Learned estimates of DFT results for real and hypothetical materials (not calculations)

When amorphous Si60Sr25Mg8Co7 oxide is calculated with ML-DFT-HSE06 (remark: a learned potential made the glass), the predicted bandgap energy with band tails included is 5.00 eV.
We ran ML-r2SCAN+D3 on amorphous Ge36Sb8Se56 (remark: a learned potential made the glass) and found that its predicted bandgap without tail states is 1.55 eV.
When melt-quenched amorphous As30Ge23Se17S30 is calculated with ML-r2SCAN+D3 (remark: a learned potential made the glass), the predicted bandgap without tail states is 1.67 eV.
We ran ML-DFT-r2SCAN on melt-quenched amorphous 78.8SiO2–15.2La2O3–6.1Ta2O5 (mol%) (remark: a learned potential made the glass) and found that its predicted bandgap energy with band tails included is 4.30 eV.
We ran ML-DFT-HSE06 on melt-quenched amorphous Si0.65Sc0.28Al0.07O1.238N0.391 (remark: a learned potential made the glass) and found that its predicted bandgap energy with band tails included is 4.42 eV.
We ran ML-DFT-HSE06 on melt-quenched amorphous 29.9La2O3–40.3SiO2–29.9GeO2 (mol%) (remark: a learned potential made the glass) and found that its predicted bandgap energy with band tails included is 5.45 eV.
We ran ML-DFT-r2SCAN on melt-quenched amorphous 47.4MgO–37SiO2–15.6Ga2O3 (mol%) (remark: a learned potential made the glass) and found that its predicted bandgap energy with band tails included is 3.78 eV.
When melt-quenched amorphous Si10As10Se9Te55S16 is calculated with ML-DFT-HSE06 (remark: a learned potential made the glass), the predicted bandgap without tail states is 1.59 eV.
When amorphous Ta78Sb20Y2 oxide is calculated with ML-DFT-HSE06 (remark: a learned potential made the glass), the predicted bandgap energy with band tails included is 4.46 eV.
We ran ML-DFT-HSE06 on melt-quenched amorphous Ge0.54Al0.25La0.21O0.904N0.578 (remark: a learned potential made the glass) and found that its predicted bandgap energy with band tails included is 3.80 eV.
We ran ML-DFT-HSE06 on melt-quenched amorphous Ga0.56Al0.31Y0.13O0.814N0.458 (remark: a learned potential made the glass) and found that its predicted bandgap energy with band tails included is 3.46 eV.
We ran ML-DFT-r2SCAN on amorphous Si37La35Al28 oxynitride with 20% N (remark: a learned potential made the glass) and found that its predicted bandgap energy with band tails included is 3.33 eV.